Surrogate-model predictions

Compound	Method	Remark	Interfacial work of separation [J/m^2]
P63/mmc Tm(0001) on Fm-3m LaS(100)	ML-predicted r2SCAN+rVV10	-	1.6
cubic Yb(111) on an orthorhombic TiSi(110) substrate	ML-predicted r2SCAN+rVV10	-	2.1
tetragonal AgLaOS(102) on an orthorhombic AgCuS(010) substrate	ML-predicted r2SCAN+rVV10	-	0.6
bcc W(110) on a cubic AlAs(110) substrate	ML-predicted r2SCAN+rVV10	this method failed a lab check: work of separation	2.9
hexagonal Cr<sub>2</sub>AlC(10-10) on a hexagonal Hf(0001) substrate	ML-predicted r2SCAN+rVV10	-	3.3
Fd-3m ScNi2(100) on Pm-3n Mo3Si(100)	ML-predicted r2SCAN+rVV10	-	5.1
orthorhombic Pd<sub>3</sub>Te<sub>2</sub>(110) on a cubic NaCl(100) substrate	ML-predicted r2SCAN+rVV10	this method failed a lab check: work of separation	0.2
B2 ErMg(100) on a cubic TiW(111) [bcc (111)] substrate	ML-predicted r2SCAN+rVV10	-	3.5
orthorhombic CaAg(010) on a cubic Li<sub>2</sub>AgSb(110) substrate	ML-predicted r2SCAN+rVV10	this method failed a lab check: work of separation	1.1
rock-salt GdSb(100) on a bcc Li(111) substrate	ML-predicted r2SCAN+rVV10	-	1.7
Pm-3m HfRu(100) on P63/mmc K3Bi(0001)	ML-predicted r2SCAN+rVV10	this method failed a lab check: work of separation	1.3
CrB-type NiB(111) on a rhombohedral TlBiS<sub>2</sub>(10-14) substrate	ML-predicted r2SCAN+rVV10	this method failed a lab check: work of separation	1
Fddd RuAl2(111) on I41/a ZrGeO4(103)	ML-predicted r2SCAN+rVV10	-	3.3
C2/m TaSb2(001) on R-3 ZnTiO3(10-14)	ML-predicted r2SCAN+rVV10	this method failed a lab check: work of separation	1.8
α-Cr<sub>2</sub>O<sub>3</sub>(01-12) on a cubic CuI(110) substrate	ML-predicted r2SCAN+rVV10	-	0.4
Fm-3m HfN(100) on I4/mcm TiSb2(110)	ML-predicted r2SCAN+rVV10	-	1.6
fcc Co(110) on a cubic ZnGa<sub>2</sub>O<sub>4</sub>(110) substrate	ML-predicted r2SCAN+rVV10	this method failed a lab check: work of separation	1.7
tetragonal TiAlN<sub>2</sub>(110) [rock salt (100)] on a L21 Co<sub>2</sub>FeAl(111) substrate	ML-predicted r2SCAN+rVV10	-	2.7
orthorhombic Sb<sub>2</sub>Se<sub>3</sub>(100) on a cubic PtP<sub>2</sub>(100) substrate	ML-predicted r2SCAN+rVV10	-	0.7
AlB2-type YSi<sub>2</sub>(10-10) on a tetragonal Pd<sub>4</sub>Se(001) substrate	ML-predicted r2SCAN+rVV10	-	4
hexagonal LaGa<sub>2</sub>(10-12) on a cubic Ir<sub>3</sub>Ge<sub>7</sub>(100) substrate	ML-predicted r2SCAN+rVV10	-	2.5
cubic YPt<sub>3</sub>(100) on a tetragonal K<sub>2</sub>HgO<sub>2</sub>(001) substrate	ML-predicted r2SCAN+rVV10	this method failed a lab check: work of separation	0.6
F-43m NiMnSb(100) on F-43m AlSb(100)	ML-predicted r2SCAN+rVV10	this method failed a lab check: work of separation	2.1
B2 PrMg(100) on a cubic VN(100) substrate	ML-predicted r2SCAN+rVV10	-	2.2